Machine-learning estimates for materials that may not exist (not calculations):

We ran ML-r²SCAN+U on v_O⁰ in Ni₃Fe₄ZnLa₄O₁₆ (space group No. 115) (O-rich limit) and found that its formation enthalpy is 3.97 eV.
When v_Te⁰ in ZnAg₂SiTe₂S₂ (space group No. 5) (Te-rich limit) is calculated with ML-r2SCAN, the formation enthalpy is 1.80 eV.
When v_O⁰ in NbHfLaO₅ (space group No. 4) (O-rich limit) is calculated with ML-r2SCAN, the formation enthalpy is 6.06 eV.
When v_Mg⁰ in GaPd₂Mg (space group No. 225) (Mg-rich limit) is calculated with ML-r2SCAN, the formation enthalpy is 1.75 eV.
When v_O⁰ in Bi₂SrO₆ (space group No. 193) (O-rich limit) is calculated with ML-r2SCAN, the formation enthalpy is 1.83 eV.
When v_Ga⁰ in Ga₂Sr₂O₅ (space group No. 77) (Ga-rich limit) is calculated with ML-r2SCAN, the formation enthalpy is 7.44 eV.
When v_F⁰ in BiKF₄ (space group No. 88) (F-rich limit) is calculated with ML-r2SCAN, the formation enthalpy is 5.08 eV.
When v_La⁰ in LaNd₇O₁₂ (space group No. 24) (La-rich limit) is calculated with ML-r2SCAN, the formation enthalpy is 13.06 eV.
We ran ML-r2SCAN on a neutral S vacancy in La3AsS3 (space group I4132) (S-rich) and found that its formation enthalpy is 4.36 eV.
When a neutral Cu vacancy in Zn3Ga4CuSi12Au12 (space group R-3m) (Cu-rich) is calculated with ML-r2SCAN, the formation enthalpy is 0.73 eV.
We ran ML-r2SCAN on v_C⁰ in FeRe₄Ge₇C₁₂ (space group No. 99) (C-rich limit) and found that its formation enthalpy is 0.17 eV.
We ran ML-r2SCAN on v_Na⁰ in Mo₃Na₂S₄ (space group No. 2) (Na-rich limit) and found that its formation enthalpy is 1.93 eV.
We ran ML-r2SCAN on v_Pd⁰ in PdAl (space group No. 63) (Pd-rich limit) and found that its formation enthalpy is 2.26 eV.
When v_Zr⁰ in Mn₁₁ZrB (space group No. 1) (Zr-rich limit) is calculated with ML-r2SCAN, the formation enthalpy is 3.37 eV.
When v_N⁰ in W₇Rb₂N₁₀ (space group No. 6) (N-rich limit) is calculated with ML-r2SCAN, the formation enthalpy is 2.05 eV.
When v_S⁰ in AgTmS₂ (space group No. 113) (S-rich limit) is calculated with ML-r²SCAN+rVV10, the formation enthalpy is 3.07 eV.
We ran ML-r2SCAN on v_Ir⁰ in Al₃IrTa₂ (space group No. 166) (Ir-rich limit) and found that its formation enthalpy is 3.89 eV.
When v_Pd⁰ in Ga₂Pd₂Ca (space group No. 139) (Pd-rich limit) is calculated with ML-r2SCAN, the formation enthalpy is 1.72 eV.
We ran ML-r2SCAN on v_Ir⁰ in IrZr₆Te₂ (space group No. 189) (Ir-rich limit) and found that its formation enthalpy is 3.27 eV.
We ran ML-r²SCAN+U+rVV10 on v_O⁰ in Fe₂Bi₂O₅ (space group No. 64) (O-rich limit) and found that its formation enthalpy is 3.35 eV.
We ran ML-r²SCAN+rVV10 on a neutral C vacancy in CAsTe3 (space group R-3) (C-rich) and found that its formation enthalpy is 0.78 eV.
When v_S⁰ in HgSiS₃ (space group No. 62) (S-rich limit) is calculated with ML-r2SCAN, the formation enthalpy is 1.53 eV.
When a neutral La vacancy in La3Sn4Al7 (space group C2/m) (La-rich) is calculated with ML-r2SCAN, the formation enthalpy is 2.84 eV.
When v_O⁰ in WLaO₄Cl (space group No. 62) (O-rich limit) is calculated with ML-r²SCANh, the formation enthalpy is 5.39 eV.